Learned estimates of DFT results

At the ML-DFT (r2SCAN) level, Sr2Mn2O2TeSe (space group P3m1) shows a c<sub>V</sub>(298 K) of 0.349 J/g·K.
According to ML-DFT (r2SCAN), TlGa<sub>3</sub>(SO<sub>3</sub>)<sub>2</sub>F<sub>6</sub> (space group P6<sub>3</sub>mc, No. 186) has a c<sub>V</sub>(298 K) of 0.486 J/g·K.
According to ML-r2SCAN+rVV10, CoOF (space group P-1, No. 2) has a c<sub>V</sub>(298 K) of 0.629 J/g·K.
According to ML-DFT (r2SCAN), NaLi<sub>2</sub>LaAs<sub>2</sub> (space group P-3m1, No. 164) has a c<sub>V</sub>(298 K) of 0.420 J/g·K.
At the ML-DFT (r2SCAN) level, Ba<sub>2</sub>NbFeCu<sub>4</sub>Bi<sub>2</sub>O<sub>14</sub> (space group P-1, No. 2) shows a c<sub>V</sub>(298 K) of 0.374 J/g·K.
At the ML-DFT (r2SCAN) level, Tl3Ta4O12 (space group R-3m) shows a c<sub>V</sub>(298 K) of 0.250 J/g·K.
According to ML-DFT (r2SCAN), Ag2TeCO5 (space group C2) has a c<sub>V</sub>(298 K) of 0.378 J/g·K.
At the ML-DFT (r2SCAN) level, ordered Ba<sub>0.45</sub>Sr<sub>0.3</sub>Ca<sub>0.25</sub>O (space group P-1, No. 2) shows a c<sub>V</sub>(298 K) of 0.395 J/g·K.
According to ML-r2SCAN+U, CuFeTi(PO<sub>4</sub>)<sub>3</sub> (space group R3c, No. 161) has a c<sub>V</sub>(298 K) of 0.659 J/g·K.
At the ML-r2SCAN+rVV10 level, As<sub>2</sub>S<sub>3</sub> (space group C2/m, No. 12) shows a c<sub>V</sub>(298 K) of 0.466 J/g·K.
According to ML-DFT (r2SCAN), C<sub>17</sub>H<sub>15</sub>N<sub>2</sub>O<sub>2</sub> (space group Cc, No. 9) has a c<sub>V</sub>(298 K) of 1.11 J/g·K.
At the ML-DFT (r2SCAN) level, Rb<sub>2</sub>PaF<sub>7</sub> (space group C2/c, No. 15) shows a c<sub>V</sub>(298 K) of 0.414 J/g·K.
According to ML-r2SCAN+rVV10, La<sub>4</sub>P<sub>2</sub>Te<sub>2</sub>Se (space group C2/m, No. 12) has a c<sub>V</sub>(298 K) of 0.227 J/g·K.
At the ML-DFT (r2SCAN) level, TiMnAu<sub>4</sub> (space group P-3m1, No. 164) shows a c<sub>V</sub>(298 K) of 0.162 J/g·K.
At the ML-r2SCAN+rVV10 level, SrCaLaYIn<sub>2</sub>Bi<sub>2</sub> (space group F-43m, No. 216) shows a c<sub>V</sub>(298 K) of 0.194 J/g·K.
At the ML-DFT (r2SCAN) level, Zn2Os2O7 (space group Fd-3m) shows a c<sub>V</sub>(298 K) of 0.341 J/g·K.
According to ML-DFT (r2SCAN), AlSiCN (space group P3m1, No. 156) has a c<sub>V</sub>(298 K) of 0.694 J/g·K.
At the ML-r2SCAN+rVV10 level, Au(NH<sub>3</sub>)Cl<sub>3</sub> (space group P-1, No. 2) shows a c<sub>V</sub>(298 K) of 0.410 J/g·K.
According to ML-r2SCAN+U+rVV10, NiTe2O6F2 (space group P-3) has a c<sub>V</sub>(298 K) of 0.460 J/g·K.
At the ML-r2SCAN+U level, Fe<sub>2</sub>Pt<sub>3</sub>O<sub>8</sub> (space group C2/m, No. 12) shows a c<sub>V</sub>(298 K) of 0.294 J/g·K.
According to ML-DFT (r2SCAN), Sr3Ca3Al2Ga2O12 (space group R3c) has a c<sub>V</sub>(298 K) of 0.564 J/g·K.
At the ML-DFT (r2SCAN) level, BaRaAsF (space group P4/nmm, No. 129) shows a c<sub>V</sub>(298 K) of 0.216 J/g·K.
At the ML-DFT (r2SCAN) level, ordered Mg<sub>2.5</sub>Zn<sub>0.5</sub>Sb<sub>2</sub> (space group Pmmn, No. 59) shows a c<sub>V</sub>(298 K) of 0.355 J/g·K.
At the ML-DFT (r2SCAN) level, Na<sub>6</sub>Sr<sub>3</sub>Nb<sub>2</sub>O<sub>11</sub> (space group Pmma, No. 51) shows a c<sub>V</sub>(298 K) of 0.597 J/g·K.
According to ML-DFT (r2SCAN), La<sub>2</sub>Si<sub>2</sub>O<sub>7</sub> (space group P-1, No. 2) has a c<sub>V</sub>(298 K) of 0.432 J/g·K.
At the ML-DFT (r2SCAN) level, BaTiHf<sub>2</sub>O<sub>7</sub> (space group C2, No. 5) shows a c<sub>V</sub>(298 K) of 0.329 J/g·K.
At the ML-r2SCAN+U level, double perovskite WMnCa2O6 shows a c<sub>V</sub>(298 K) of 0.475 J/g·K.
At the ML-r2SCAN+rVV10 level, LiInGaSe<sub>3</sub> (space group P-1, No. 2) shows a c<sub>V</sub>(298 K) of 0.328 J/g·K.
According to ML-DFT (r2SCAN), Zr<sub>6</sub>Co<sub>16</sub>Si<sub>7</sub> G phase has a c<sub>V</sub>(298 K) of 0.379 J/g·K.
According to ML-DFT (r2SCAN), Pd<sub>3</sub>B (space group Pnma, No. 62) has a c<sub>V</sub>(298 K) of 0.272 J/g·K.
According to ML-r2SCAN+rVV10, Ba2GeTe2S2 (space group P21/m) has a c<sub>V</sub>(298 K) of 0.250 J/g·K.
According to ML-DFT (r2SCAN), K<sub>2</sub>BaGeO<sub>4</sub> (space group Pmn2<sub>1</sub>, No. 31) has a c<sub>V</sub>(298 K) of 0.472 J/g·K.